Machine-learning estimates, not calculations

With ML-estimated r2SCAN+rVV10, we obtain for Pm3̄m ThRh₃(111)/P6̄m2 WC(101̄0) an ideal work of separation (W_sep) of 4.2 J m-2.